## ZnxMg1−xS (x = 0.625)/AlxGa1−xAs (x = 0.4375) heterostructure, strained to GaAs (001)
ML-HSE06 + spin-orbit coupling results
remark: this method failed a lab check
barrier height for electrons going from the first layer to the second layer: 0.19 eV

## AlAs1−xPx (x = 0.75)/GaAs heterostructure, strained to GaAs (110)
ML-HSE06 + spin-orbit coupling results
remark: this method failed a lab check
barrier height for electrons going from the first layer to the second layer: 0.14 eV

## Al0.4375Ga0.5625As/Al0.6875Ga0.3125As0.75P0.25 on GaAs(001)
ML-HSE06 + spin-orbit coupling results
remark: this method failed a lab check
barrier height for electrons going from the first layer to the second layer: -0.23 eV

## InxGa1−xAs (x = 0.25)/AlxGa1−xAs (x = 0.375) heterostructure, strained to In0.25Al0.75As (001)
ML-HSE06 + spin-orbit coupling results
remark: this method failed a lab check
barrier height for electrons going from the first layer to the second layer: 0.53 eV

## Cd0.125Zn0.875O/Mg0.375Zn0.625O on AlN(0001)
ML-HSE06 + spin-orbit coupling results
remark: this method failed a lab check
barrier height for electrons going from the first layer to the second layer: 0.87 eV

## Si0.5625Ge0.4375/Al0.6875Ga0.3125As0.3125P0.6875 on Si0.75Ge0.25(110)
ML-HSE06 + spin-orbit coupling results
remark: this method failed a lab check
barrier height for electrons going from the first layer to the second layer: 0.05 eV

## AlxGa1−xP (x = 0.125)/In0.1875Al0.3125Ga0.5P heterostructure, strained to Ge (110)
ML-HSE06 + spin-orbit coupling results
remark: this method failed a lab check
barrier height for electrons going from the first layer to the second layer: 0.10 eV

## InSb/AlxGa1−xP (x = 0.25) heterostructure, strained to GaAs (001)
ML-HSE06 + spin-orbit coupling results
remark: this method failed a lab check
barrier height for electrons going from the first layer to the second layer: 0.41 eV

## ZnxCd1−xS (x = 0.6875)/Si heterostructure, strained to Ge (001)
ML-HSE06 + spin-orbit coupling results
remark: this method failed a lab check
barrier height for electrons going from the first layer to the second layer: -0.42 eV

## GaAs0.25Sb0.75/In0.125Ga0.875P on InP(001)
ML-HSE06 + spin-orbit coupling results
remark: this method failed a lab check
barrier height for electrons going from the first layer to the second layer: -0.20 eV

## Si0.5Ge0.5/Si0.9375Ge0.0625 on GaAs(110)
ML-HSE06 + spin-orbit coupling results
remark: this method failed a lab check
barrier height for electrons going from the first layer to the second layer: -0.28 eV

## Si1−xGex (x = 0.9375)/Si1−xGex (x = 0.21875) heterostructure, strained to Ge (001)
ML-HSE06 + spin-orbit coupling results
remark: this method failed a lab check
barrier height for electrons going from the first layer to the second layer: -0.62 eV

## GaAs1−xSbx (x = 0.9375)/AlAs1−xSbx (x = 0.75) heterostructure, strained to GaSb (001)
ML-HSE06 + spin-orbit coupling results
remark: this method failed a lab check
barrier height for electrons going from the first layer to the second layer: 0.37 eV

## InAs0.1875P0.8125/Zn0.75Mg0.25Se on InP(001)
ML-HSE06 + spin-orbit coupling results
remark: this method failed a lab check
barrier height for electrons going from the first layer to the second layer: 0.48 eV

## Si1−xGex (x = 0.25)/Si1−xSnx (x = 0.03125) heterostructure, strained to Si0.59Ge0.41 (001)
ML-HSE06 + spin-orbit coupling results
remark: this method failed a lab check
barrier height for electrons going from the first layer to the second layer: -0.14 eV

## In0.4375Al0.1875Ga0.375P/In0.0625Al0.75Ga0.1875As heterostructure, strained to In0.8125Al0.1875P (001)
ML-HSE06 + spin-orbit coupling results
remark: this method failed a lab check
barrier height for electrons going from the first layer to the second layer: 0.05 eV

## In0.4375Al0.375Ga0.1875As0.875Sb0.125/In0.5Al0.5As0.5Sb0.5 on GaSb(110)
ML-HSE06 + spin-orbit coupling results
remark: this method failed a lab check
barrier height for electrons going from the first layer to the second layer: 0.58 eV

## In0.4375Ga0.5625As0.9375P0.0625/AlAs1−xSbx (x = 0.125) heterostructure, strained to GaAs (001)
ML-HSE06 + spin-orbit coupling results
remark: this method failed a lab check
barrier height for electrons going from the first layer to the second layer: 0.38 eV

## MgS/In0.1875Al0.5Ga0.3125As0.25Sb0.75 heterostructure, strained to InP (001)
ML-HSE06 + spin-orbit coupling results
remark: this method failed a lab check
barrier height for electrons going from the first layer to the second layer: -0.12 eV

## AlSb/GaAs1−xSbx (x = 0.9375) heterostructure, strained to GaAs (001)
ML-HSE06 + spin-orbit coupling results
remark: this method failed a lab check
barrier height for electrons going from the first layer to the second layer: 0.28 eV

## Au/Ge1−xSnx (x = 0.125) heterostructure, strained to Ge (001)
ML-HSE06 + spin-orbit coupling results
remark: this method failed a lab check
barrier height for electrons going from the first layer to the second layer: -0.02 eV

## In0.1875Ga0.8125As0.4375Sb0.5625/InxAl1−xAs (x = 0.1875) heterostructure, strained to GaSb (110)
ML-HSE06 + spin-orbit coupling results
remark: this method failed a lab check
barrier height for electrons going from the first layer to the second layer: 0.37 eV

## Al0.5Ga0.5As/GaAs0.9375Sb0.0625 on GaAs(110)
ML-HSE06 + spin-orbit coupling results
remark: this method failed a lab check
barrier height for electrons going from the first layer to the second layer: -0.39 eV

## In0.4375Ga0.5625As0.8125P0.1875/Al0.6875Ga0.3125As on GaAs(001)
ML-HSE06 + spin-orbit coupling results
remark: this method failed a lab check
barrier height for electrons going from the first layer to the second layer: 0.52 eV

## In0.5Al0.5P/In0.25Al0.75As on GaAs(001)
ML-HSE06 + spin-orbit coupling results
remark: this method failed a lab check
barrier height for electrons going from the first layer to the second layer: 0.07 eV

## InxGa1−xAs (x = 0.4375)/InxAl1−xAs (x = 0.8125) heterostructure, strained to ZnTe (001)
ML-HSE06 + spin-orbit coupling results
remark: this method failed a lab check
barrier height for electrons going from the first layer to the second layer: 0.15 eV

## HgxCd1−xTe (x = 0.625)/ZnxMg1−xTe (x = 0.3125) heterostructure, strained to MgSe0.1875Te0.8125 (110)
ML-HSE06 + spin-orbit coupling results
remark: this method failed a lab check
barrier height for electrons going from the first layer to the second layer: 1.41 eV

## MgS0.75Se0.0625Te0.1875/AlAs1−xPx (x = 0.8125) heterostructure, strained to GaAs (001)
ML-HSE06 + spin-orbit coupling results
remark: this method failed a lab check
barrier height for electrons going from the first layer to the second layer: -0.58 eV

## AlxGa1−xP (x = 0.8125)/AlAs1−xPx (x = 0.75) heterostructure, strained to GaP (001)
ML-HSE06 + spin-orbit coupling results
remark: this method failed a lab check
barrier height for electrons going from the first layer to the second layer: -0.11 eV

## InxAl1−xSb (x = 0.0625)/Al0.5Ga0.5As0.8125P0.1875 heterostructure, strained to InP (110)
ML-HSE06 + spin-orbit coupling results
remark: this method failed a lab check
barrier height for electrons going from the first layer to the second layer: -0.11 eV

## Al0.75Ga0.25As0.0625Sb0.9375/InAs heterostructure, strained to InAs (001)
ML-HSE06 + spin-orbit coupling results
remark: this method failed a lab check
barrier height for electrons going from the first layer to the second layer: -1.37 eV

## ZnxCd1−xSe (x = 0.9375)/Ge heterostructure, strained to Si0.75Ge0.25 (001)
ML-HSE06 + spin-orbit coupling results
remark: this method failed a lab check
barrier height for electrons going from the first layer to the second layer: 0.07 eV